* amorphous Ge–As–Te (10 at.% Ge, 13 at.% As and 77 at.% Te): ML-HSE (remark: a learned potential made the glass) predicted bandgap energy with band tails omitted 1.25 eV
* amorphous MgGaScON (16.7 at.% Mg, 14.9 at.% Ga, 13.6 at.% Sc, 45.5 at.% O and 9.3 at.% N): ML-r²SCAN (remark: a learned potential made the glass) predicted electronic band gap taking tail states into account 2.86 eV
* amorphous Al53Ti32Si15 oxide: ML-HSE (remark: a learned potential made the glass) predicted electronic band gap taking tail states into account 4.36 eV
* amorphous GeON (36.3 at.% Ge, 45.9 at.% O and 17.8 at.% N): ML-r²SCAN (remark: a learned potential made the glass) predicted electronic band gap taking tail states into account 2.57 eV
* amorphous Ge–Si–As–Te–Se (26 at.% Ge, 14 at.% Si, 21 at.% As, 8 at.% Te and 31 at.% Se): ML-HSE (remark: a learned potential made the glass) predicted bandgap energy with band tails omitted 1.76 eV
* amorphous As97Al3 oxynitride with 11% N: ML-HSE (remark: a learned potential made the glass) predicted electronic band gap taking tail states into account 3.71 eV
* amorphous Ga–Al–Ge–S (22 at.% Ga, 9 at.% Al, 33 at.% Ge and 36 at.% S): ML-HSE (remark: a learned potential made the glass) predicted bandgap energy with band tails omitted 2.10 eV
* amorphous Si–Te–Se (25 at.% Si, 14 at.% Te and 61 at.% Se): ML-r2SCAN+D3 (remark: a learned potential made the glass) predicted bandgap energy with band tails omitted 1.82 eV
* amorphous GeAsS (atomic ratio Ge:As:S = 10:10:80): ML-r2SCAN+D3 (remark: a learned potential made the glass) predicted bandgap energy with band tails omitted 2.36 eV
* amorphous AlSiON (35.3 at.% Al, 6.7 at.% Si, 41.2 at.% O and 16.8 at.% N): ML-r²SCAN (remark: a learned potential made the glass) predicted electronic band gap taking tail states into account 3.22 eV
* amorphous silicon magnesium yttrium oxide (Mg/(Si+Mg+Y) = 0.11, Y/(Si+Mg+Y) = 0.08): ML-r²SCAN (remark: a learned potential made the glass) predicted electronic band gap taking tail states into account 4.71 eV
* amorphous Ga18Sb6Te38Se38: ML-HSE (remark: a learned potential made the glass) predicted bandgap energy with band tails omitted 1.45 eV
* amorphous Sb51Te49: ML-HSE (remark: a learned potential made the glass) predicted bandgap energy with band tails omitted 1.17 eV
* amorphous Ge–Sb–Se (29 at.% Ge, 16 at.% Sb and 55 at.% Se): ML-HSE (remark: a learned potential made the glass) predicted bandgap energy with band tails omitted 1.86 eV
* amorphous Ta–As–Sb–Te–S (13 at.% Ta, 11 at.% As, 11 at.% Sb, 17 at.% Te and 48 at.% S): ML-r2SCAN+D3 (remark: a learned potential made the glass) predicted bandgap energy with band tails omitted 1.49 eV
* amorphous SiScON (27.1 at.% Si, 11.1 at.% Sc, 43.9 at.% O and 17.9 at.% N): ML-r²SCAN (remark: a learned potential made the glass) predicted electronic band gap taking tail states into account 3.23 eV
* amorphous GeSrTiON (23.1 at.% Ge, 14.8 at.% Sr, 3.3 at.% Ti, 41.1 at.% O and 17.6 at.% N): ML-r²SCAN (remark: a learned potential made the glass) predicted electronic band gap taking tail states into account 2.72 eV
* amorphous ScSiON (28.5 at.% Sc, 10.5 at.% Si, 55.5 at.% O and 5.5 at.% N): ML-r²SCAN (remark: a learned potential made the glass) predicted electronic band gap taking tail states into account 3.57 eV
* amorphous Ga–Ge–Te–S (22 at.% Ga, 39 at.% Ge, 14 at.% Te and 25 at.% S): ML-r2SCAN+D3 (remark: a learned potential made the glass) predicted bandgap energy with band tails omitted 1.43 eV
* amorphous Si–As–Se–S (25 at.% Si, 31 at.% As, 31 at.% Se and 13 at.% S): ML-r2SCAN+D3 (remark: a learned potential made the glass) predicted bandgap energy with band tails omitted 1.94 eV
* amorphous P–Te–Se (26 at.% P, 53 at.% Te and 21 at.% Se): ML-r2SCAN+D3 (remark: a learned potential made the glass) predicted bandgap energy with band tails omitted 1.01 eV
* amorphous SiTiAlON (24.5 at.% Si, 7.4 at.% Ti, 3.2 at.% Al, 57.8 at.% O and 7.1 at.% N): ML-r²SCAN (remark: a learned potential made the glass) predicted electronic band gap taking tail states into account 2.46 eV
* amorphous As45Ga11Te44: ML-r2SCAN+D3 (remark: a learned potential made the glass) predicted bandgap energy with band tails omitted 1.08 eV
* amorphous Si–Sb–Se (25 at.% Si, 11 at.% Sb and 64 at.% Se): ML-HSE (remark: a learned potential made the glass) predicted bandgap energy with band tails omitted 2.66 eV
* amorphous As95Y5 oxide: ML-r²SCAN (remark: a learned potential made the glass) predicted electronic band gap taking tail states into account 3.24 eV
* amorphous Si48Al26Ca21Ti5 oxide: ML-HSE (remark: a learned potential made the glass) predicted electronic band gap taking tail states into account 4.88 eV
* amorphous lanthanum aluminum gallium oxide (La0.37Al0.34Ga0.29O1.5): ML-r²SCAN (remark: a learned potential made the glass) predicted electronic band gap taking tail states into account 3.91 eV
* amorphous SiScAlON (22.8 at.% Si, 9.6 at.% Sc, 7.6 at.% Al, 37.2 at.% O and 22.8 at.% N): ML-HSE (remark: a learned potential made the glass) predicted electronic band gap taking tail states into account 4.16 eV
* amorphous TaSiON (20.3 at.% Ta, 10.9 at.% Si, 61.2 at.% O and 7.6 at.% N): ML-r²SCAN (remark: a learned potential made the glass) predicted electronic band gap taking tail states into account 3.05 eV
* amorphous silicon yttrium scandium aluminum oxide (Si/(Si+Y+Sc+Al) = 0.31, Sc/(Si+Y+Sc+Al) = 0.26, Al/(Si+Y+Sc+Al) = 0.11): ML-r²SCAN (remark: a learned potential made the glass) predicted electronic band gap taking tail states into account 4.43 eV
* amorphous SiScLaON (16 at.% Si, 14.7 at.% Sc, 10.2 at.% La, 38.4 at.% O and 20.7 at.% N): ML-r²SCAN (remark: a learned potential made the glass) predicted electronic band gap taking tail states into account 3.04 eV
* amorphous Al50Mg45Si5 oxide: ML-r²SCAN (remark: a learned potential made the glass) predicted electronic band gap taking tail states into account 3.76 eV